Approximate values: calculated results with some random noise added.

Applied to B replacing Ge in layer 1 at an amorphous Ti<sub>0.33</sub>(Si,Ge)0.67 contact to Si<sub>0.5</sub>Ge<sub>0.5</sub> (sample 2, site 3, nearest neighbours: 1 Ti, 2 Ge, 1 Si), approximate r²SCAN (Ansatz, unrelaxed) gives the segregation energy from the bulk as 0.53 eV.
Note on the Sn-on-Si defect in atomic layer 4 (site 1, next to 4 Si atoms) of the Si/amorphous Hf<sub>0.50</sub>Si<sub>0.50</sub> junction, sample 4: segregation energy from the bulk with approximate r²SCAN (VASP, relaxed) is about 0.19 eV.
With approximate r²SCAN (VASP, relaxed), the segregation energy from the bulk for the a-Ti<sub>0.50</sub>Si<sub>0.50</sub>/Si contact with Si-site Se in the film (wide sample #5, site #14, neighbors 5 × Ti, 3 × Si) is about -1.78 eV.
In the approximate HSE06 (VASP, unrelaxed) description of the B-on-Si defect in atomic layer 5 (site 2, next to 4 Si atoms) of the Si/amorphous Ti<sub>0.50</sub>Si<sub>0.50</sub> junction, sample 5, the segregation energy from the bulk is about -0.71 eV.
The segregation energy from the bulk that approximate r²SCAN (VASP, unrelaxed, k points: 4) assigns to Ga_Ge in the amorphous layer of the a-Ti<sub>0.50</sub>(Si,Ge)0.50/Si<sub>0.5</sub>Ge<sub>0.5</sub> contact (sample 13, site 1, neighbors: 5 Ti + 1 Ge) is about -0.55 eV.
The short answer is that the approximate r²SCAN (VASP, relaxed) segregation energy from the bulk for the In-on-Si defect in atomic layer 3 (site 1, next to 4 Si atoms) of the Si/amorphous Ti<sub>0.33</sub>Si<sub>0.67</sub> junction, sample 3 is -0.1 eV.
Estimated segregation energy from the bulk for Se for Si in plane 3 (site 2, with 4 Si as neighbours) at a contact of amorphous Ti0.50Si0.50 on Si, sample 1 (approximate r²SCAN (Ansatz, unrelaxed)): -0.30 eV.
Approximate r²SCAN (VASP, relaxed) puts the segregation energy from the bulk for the Si<sub>0.5</sub>Ge<sub>0.5</sub>/amorphous Ti<sub>0.50</sub>(Si,Ge)0.50 interface (sample 9) with P in place of Si at site 1 of layer 3 (neighboring atoms: 2 Ge and 2 Si) at about -0.4 eV.
The approximate HSE06 + SOC number for the segregation energy from the bulk of Ga replacing Ge in layer 3 at an amorphous Ti<sub>0.33</sub>(Si,Ge)0.67 contact to Si<sub>0.5</sub>Ge<sub>0.5</sub> (sample 4, site 4, nearest neighbours: 1 Ti, 1 Ge, 3 Si) is about -0.92 eV.
Using approximate r²SCAN (VASP, relaxed), we find that the segregation energy from the bulk for As for Si in the film (site 7, with 5 Ti and 3 Si as neighbours) at a contact of amorphous Ti0.50Si0.50 on Si, sample 11 is -0.44 eV.
The approximate HSE06 + SOC result for the segregation energy from the bulk of a-Ti<sub>0.62</sub>(Si,Ge)0.38/Si<sub>0.5</sub>Ge<sub>0.5</sub> contact sample 4 with interstitial P in the film (site 1, neighbors: 4 Ti, 2 Ge, 1 Si) is about -1.37 eV.
Question: For As for Si in plane 2 (site 3, with 4 Si as neighbours) at a contact of amorphous Ni0.50Si0.50 on Si, sample 4, what is the segregation energy from the bulk in approximate r²SCAN (VASP, relaxed)? Answer: -1.01 eV.
In the case of In substituting for Si in atomic layer 2 of the interface between amorphous Hf<sub>0.50</sub>Si<sub>0.50</sub> and Si (site 4, coordinated by 1 Hf and 4 Si, sample 4), the segregation energy from the bulk from approximate r²SCAN (VASP, relaxed, spin orbit: False) is about -1.9 eV.
In approximate HSE06 (Ansatz, unrelaxed, k points: 2), the segregation energy from the bulk associated with the B-on-Si substitution with 7 Ti and 1 Si neighbours in the film of the a-Ti<sub>0.50</sub>Si<sub>0.50</sub>-on-Si contact (site 8, sample 1) is about -1.24 eV.
For the segregation energy from the bulk of the P impurity occupying Si site 2 in layer 4 of an amorphous Ti<sub>0.50</sub>(Si,Ge)0.50 contact to Si<sub>0.5</sub>Ge<sub>0.5</sub> (1 Ge and 3 Si neighbors, wide sample 3), approximate HSE06 (Ansatz, unrelaxed) yields -1.0 eV.
Q: What is the approximate r²SCAN (VASP, relaxed, k points: 4, spin orbit: False) segregation energy from the bulk for substitutional In on Ge site 3 of plane 3, with 2 Ge and 2 Si nearest neighbors, in sample 10 of an amorphous Ti<sub>0.50</sub>(Si,Ge)0.50 contact to Si<sub>0.5</sub>Ge<sub>0.5</sub>? A: -0.21 eV.
The approximate r²SCAN (VASP, relaxed) segregation energy from the bulk for P for Si in plane 1 (site 3, with 6 Ti and 2 Si as neighbours) at a contact of amorphous Ti0.50Si0.50 on Si, sample 11 is -1.07 eV.
